Compound & Space group & Case & Functional & Remark & Result \\
\hline
Li1 Si3 W2 & P4mm & - & ML-DFT (PBEsol) & - & resistivity at 300 K 23.9 μΩ cm \\
β-Al0.25In0.5Ga1.25O3/β-Al0.5In0.5GaO3 heterojunction grown on β-In0.25Ga1.75O3(010) & - & - & an ML model of a dielectric-dependent hybrid + SOC & this method failed a lab check & hole barrier from the first layer into the second -0.06 eV \\
TiAl-terminated Ti3AlC(111) covered by Ag(001) & - & - & ML-r2SCAN+rVV10 & this method failed a lab check & work of separation 2.93 J/m² \\
Ba2 Bi1 In1 Se5 & Cmc21 & - & ML-DFT (r2SCAN) & - & electronic permittivity by r2SCAN 7.38 \\
anatase-type TiO2(101) covered by Pd(001) & - & - & ML-r2SCAN+rVV10 & this method failed a lab check & work of separation 1.07 J/m² \\
TmMn2Ge2 & I4/mmm & neutral Ge vacancy, Ge-rich & ML-DFT (r2SCAN) & - & formation energy 2.24 eV \\
film of Nb(110) (Im-3m) on CdF2(111) (Fm-3m) & - & - & ML-r2SCAN+rVV10 with HSE06 band edges & this method failed a lab check & electron barrier 0.23 eV \\
crystalline Hf3AlC4 on amorphous HfSiO4 with 4.5 O/nm² between them & - & - & ML-DFT (r2SCAN) & a learned potential made the glass & unrelaxed work of separation 2.25 J/m² \\
In0.34Mg0.32Sn0.27Y0.07O1.475 glass & - & - & ML-r2SCAN with HSE06's shift & a learned potential made the glass; this method failed a lab check & estimated Tauc gap 2.76 eV \\
Ge11 O48 Os1 Sn12 (201) & Cmmm & - & ML-DFT (r2SCAN) & - & surface energy 1.26 J/m² \\
Ac1 Rb1 S2 & R-3m & - & ML-hybrid DFT (HSE06) & - & estimated band gap 3.71 eV \\
a-Si-Ti-O (cation ratio Si:Ti = 88:12) & - & - & an ML model of a learned potential & - & density 2.24 g/cm³ \\